Predictions of a model fitted to DFT for materials that may not exist

Compound & Symmetry & Method & K_0 [GPa] \\
\hline
orthorhombic NbO2I & Ama2 & ML-r2SCAN+rVV10 & 47 \\